These calculated values have been blurred a little, so none is exact.

This section concerns Al-vacancy-assisted migration of Al-site Ag in Al, whose solute–vacancy binding energy Eb (Eb > 0 for attraction) in approximate r2SCAN meta-GGA is 0.08 eV.
In the case of Nb-vacancy-assisted migration of Nb-site Mn in Nb, the solute–vacancy binding energy Eb (Eb > 0 for attraction) from approximate r2SCAN meta-GGA is 0.20 eV.
With approximate r2SCAN meta-GGA, the solute–vacancy binding energy Eb (Eb > 0 for attraction) for Al-vacancy-assisted migration of Al-site Mg in Al is about 0.04 eV.
For Ti-vacancy-assisted migration of Ti-site Ni in hcp Ti, the approximate r2SCAN meta-GGA solute–vacancy binding energy Eb (Eb > 0 for attraction) is about 0.1 eV.
